Machine-learning estimates, not calculations

Formula, Functional, Remark, Ideal work of separation [J m⁻²]
barium hexafluorogermanate (11-20) grown on copper aluminum disulfide (101), ML-predicted r2SCAN+rVV10, -, 0.4
SrSn (001) grown on ruthenium dioxide (100), ML-predicted r2SCAN+rVV10, -, 2.1
Pm-3m TbMg(100) on P63/mcm Zr5Ge3(10-10), ML-predicted r2SCAN+rVV10, -, 2.7
R-3m RbSmS2(0001) on Fm-3m CaSe(100), ML-predicted r2SCAN+rVV10, -, 0.2
molybdenum (110) grown on AlInP₂ (100) [zincblende (110)], ML-predicted r2SCAN+rVV10, this method failed a lab check: work of separation, 2.9
Fm-3m Ni(111) on P21/m PbTi3O7(001), ML-predicted r2SCAN+rVV10, this method failed a lab check: work of separation, 1.6
indium (110) grown on potassium chloride (100), ML-predicted r2SCAN+rVV10, this method failed a lab check: work of separation, 0.2
ruthenium dioxide (100) grown on sodium iodide (100), ML-predicted r2SCAN+rVV10, this method failed a lab check: work of separation, 0.6